Estimates from a network trained on simulations for known or invented materials (not simulated directly)

## RbSrBr3 [#62]
ML-r²SCAN+rVV10 and r²SCAN results
highest polar longitudinal optical phonon frequency: 183 1/cm

## Na3Sb [#2]
ML-r²SCAN and r²SCAN+rVV10 results
highest polar longitudinal optical phonon frequency: 203 1/cm

## Mg2SnTe4 [#62]
ML-r²SCAN results
highest polar longitudinal optical phonon frequency: 255 1/cm

## BaBe2(BiO3)2 [#70]
ML-r²SCAN results
highest polar longitudinal optical phonon frequency: 966 1/cm

## Rb2B2F7 [C2/c]
ML-r²SCAN results
highest polar longitudinal optical phonon frequency: 1203 1/cm

## Y4GeBi2Te7 [#164]
ML-r²SCAN results
highest polar longitudinal optical phonon frequency: 195 1/cm

## CsK3Mg2Sn2 [Pm]
ML-r²SCAN results
highest polar longitudinal optical phonon frequency: 272 1/cm

## MgAlGeRuO7 [P21/c]
ML-r²SCAN results
highest polar longitudinal optical phonon frequency: 812 1/cm